Properties predicted by machine learning for possibly hypothetical materials (not first-principles results)

Within ML-r2SCAN, SrCaAlAsO6 in Pc, #7 is found to have a clamped-ion permittivity ε∞ computed with the r2SCAN functional of 3.80.
Within ML-r²SCAN+rVV10 with HSE06 band edges, monolayer GaSe on NiTe2 (remark: this method failed a lab check) is found to have a ΦBn of 1.18 eV.
a (010)-oriented Ba3Ge2S2 surface in P2/c, #13 was studied in ML-r2SCAN, where its γ_surf equals 0.41 J/m^2.
V in Ta at 800 K was studied in ML-r2SCAN, where its grain-boundary segregation free energy ΔG_seg equals -0.35 eV.
Cu2BiV3F6 in I-4m2, #119 was studied in ML-HSE06, where its predicted energy band gap equals 0.25 eV.
Within ML-r²SCAN+rVV10, bcc Na(110)/cubic BaMoO3(100) (remark: this method failed a lab check) is found to have an interface separation energy of 1.18 J/m^2.
a (010)-oriented Cu4BeSi2Se7 surface in Cc, #9 was studied in ML-r2SCAN, where its VBM depth below vacuum equals 5.15 eV.
cubic ScPtSb(110)/cubic Fe4N(110) was studied in ML-r²SCAN+rVV10 (remark: this method failed a lab check), where its interface separation energy equals 2.96 J/m^2.
Within ML-r²SCAN with hybrid band edges, single-layer WS2 covered by LaTaO4 (remark: a learned potential made the glass; this method failed a lab check) is found to have a ΔEc (insulator relative to the semiconductor) of 2.28 eV.
Within ML-r2SCAN, CaEu2Ag2 in P4/mbm, #127 is found to have a formation energy from the elements of -0.23 eV/atom.
Within an ML model of a learned potential, Ga8Ge13Te79 glass (at.%) is found to have a density (d) of 5.42 g/cc.
YHoZn4In5Ni in Cmcm, #63 was studied in ML-r2SCAN, where its plasma frequency ωp equals 4.09 eV.
Within ML-r²SCAN+rVV10, Sn51Pd29Ge20 glass (at.%) (remark: a learned potential made the glass) is found to have a mass per unit volume of 7.12 g/cc.
amorphous Ga26Se22S42Te10 was studied in ML-r²SCAN+rVV10 (remark: a learned potential made the glass), where its energy of formation ΔEf equals -0.38 eV/atom.
A neutral vacancy on the aluminum sublattice in Hf2AuAl in Amm2, #38 (Al-rich regime) was studied in ML-r2SCAN, where its ΔEf equals 2.54 eV.
Within ML-HSE06, Hf2Co2SbAs in I-42d, #122 is found to have a predicted energy band gap of 1.59 eV.
A neutral N vacancy in Li2MgHf2N4 in R-3m (N-rich) was studied in ML-r2SCAN, where its ΔEf equals 4.32 eV.
Within ML-r2SCAN, RbTlTiO3 in C2/m, #12 is found to have a conduction-band effective mass of 1.41 m₀.
A vacancy on the gallium sublattice in ScGaO3 in Pna2_1, #33 (under the most favorable growth conditions for the defect) was studied in ML-r²SCAN with HSE06 band edges (remark: further charges may be stable), where its defect formation energy at mid-gap equals 2.29 eV.
Within ML-r²SCAN+rVV10, Sb(0001) in contact with ZrO2(111) (baddeleyite structure) (remark: this method failed a lab check) is found to have a work of interfacial separation per unit area of 0.34 J/m^2.
Within ML-r2SCAN, a-SiO2/a-HfO2 (oxide layer: 50% Li + 50% Ta) (remark: a learned potential made the glass; this method failed a lab check; the HfO2 is largely crystalline) is found to have a Vt shift of -0.634 V.
Tm2CoS4 in Pnma, #62 (temp. 300 K) was studied in ML-r2SCAN, where its isotopically pure lattice thermal conductivity equals 4.2 W m-1 K-1.
Within ML-r2SCAN, InTa2Se4 in P-6m2, #187 is found to have a bulk modulus B of 41.0 GPa.
Within ML-r²SCAN+rVV10, P42/mnm ZnF2(100) on P-3m1 CaZn2As2(0001) (remark: this method failed a lab check) is found to have an interface separation energy of 0.50 J/m^2.